Rough figures, taken from calculations and perturbed at random

When a complex of one In atom in place of a host Hf atom and Nb at a site normally held by Hf at nearest-neighbour separation in monoclinic HfO2 is calculated with approximate HSE06, the complex binding energy, In_Hf(-1) + Nb_Hf(+1) → In_Hf–Nb_Hf(0) is 0.04 eV. When Zn at a site normally held by Al with La on the Al sublattice as its nearest neighbour in sapphire (Al2O3) is calculated with approximate HSE06 (remark: La_Al–Zn_Al(+3) may not be converged; the host may rearrange around La_Al–Zn_Al(+3)), the energy released by the reaction La_Al(+2) + Zn_Al(+1) → La_Al–Zn_Al(+3) is 0.15 eV.